Predictions of a model fitted to DFT (not calculations):

ML-r²SCAN+U run on TiBr2F in Immm finished: average electron effective mass = 2.13 m0
ML-HSE06 hybrid DFT run on La2Si2O7 in P-1, S on La's site (remark: further charges may be stable) finished: E(+/0) - E_VBM = 2.65 eV
ML-r2SCAN meta-GGA run on Ir on CdZnTe2(110) finished: interfacial energy σ = 1.45 J/m²
ML-r²SCAN with HSE06 band edges run on AlGaN2(0001) covered by MoP (remark: this method failed a lab check) finished: n-type Schottky barrier = 1.82 eV
ML-r²SCAN+rVV10 with HSE06 band edges run on I4/mcm Mo2B(001) on Fm-3m K2Se(111) (remark: this method failed a lab check) finished: n-type Schottky barrier = 0.07 eV
ML-r2SCAN meta-GGA run on Sr3TiTa4O15 in Pc, (010) surface, from the bulk band edges finished: ionisation energy = 6.83 eV
an ML model of a dielectric-dependent hybrid + spin-orbit coupling run on Ca0.5Pb0.5ZrO3/PbZr0.75Sn0.25O3 grown on PrScO3(001) (remark: this method failed a lab check) finished: VBM of the first layer relative to the second layer = 0.39 eV
ML-r²SCAN+rVV10 run on amorphous Al48Si31Mg21 oxide (remark: a learned potential made the glass) finished: density (d) = 2.83 g/cc
ML-HSE06 + spin-orbit coupling run on AlGaAs (Al content 6.25%)/GaAsP (P content 68.75%) grown on GaP(001) (remark: this method failed a lab check) finished: VBM of the first layer relative to the second layer = 0.42 eV
ML-r²SCAN, quasi-harmonic to first order run on Ba7Cd4HgBr2F22 in P-6 finished: average linear CTE at room temperature (r2SCAN) = 20.5 ppm/°C
ML-r²SCAN+rVV10 run on KSrScCl6 in P-31c finished: predicted Eg = 4.58 eV
ML-r2SCAN meta-GGA run on Na5Mg3Se4 in P-3m1 finished: bulk elastic modulus = 20.9 GPa
ML-r²SCAN with HSE06 band edges run on Sc5Si3 on Si(001), with segregated Pt (remark: this method failed a lab check) finished: n-type Schottky barrier = 0.26 eV
ML-r2SCAN meta-GGA run on PdW3C4 in R3m, (10-11) surface finished: specific surface energy = 3.22 J/m²
ML-r2SCAN meta-GGA run on Rh with B in solid solution (900 K) finished: free energy of solute segregation to grain boundaries = -1.12 eV
ML-r2SCAN meta-GGA run on Rb2NaMg2H7 in I4/mmm finished: predicted Eg = 3.80 eV
ML-r²SCAN+rVV10 run on amorphous Al41Sc26Hf24Ta9 oxide (remark: a learned potential made the glass) finished: density (d) = 5.73 g/cc
ML-r²SCAN+rVV10 run on Cu5Sb2S4O4 in P-4 (remark: without LO-TO splitting) finished: highest-frequency Γ mode without LO–TO splitting = 592 1/cm
an ML model of the study of adsorption in HSE06 (starting from r²SCAN's structures) run on CsK(SH)2 in Pm, (001) surface finished: CO adsorption energy (HSE06) = -0.16 eV
ML-r2SCAN meta-GGA run on cristobalite-type PON in I2_12_12_1, at 300 K finished: isotopically pure lattice thermal conductivity = 56 W/m-K
ML-r²SCAN+rVV10 with HSE06 band edges run on Pnma YScO3(100) covered by Pnma YF3(010) finished: VBM of the film relative to the substrate = -3.16 eV
ML-r²SCAN with HSE06 band edges run on CdGeAsP in Cc, Li(Cd) (remark: further charges may be stable) finished: E(0/−) - E_VBM = 0.00 eV
ML-r²SCAN+rVV10 run on C2/m Hf2Te(001) on Fm-3m TiN(100) (remark: this method failed a lab check) finished: W_sep = 1.15 J/m²
ML-r2SCAN meta-GGA run on Zr3PdN in Cmcm finished: intraband plasma frequency = 3.11 eV